Within ML-r2SCAN+rVV10 with HSE06 band edges, a selenium antisite on the magnesium site (SeMg) in monoclinic MgCd2SeS2 (Cc) (in the growth that favours it most) (remark: further charges may be stable) is found to have a formation energy with Fermi level in mid gap of 1.77 eV.
a Mg(0001)/TiN(100) stack was studied in ML-r2SCAN+rVV10 (remark: this method failed a lab check), where its work of separation equals 1.04 J/m².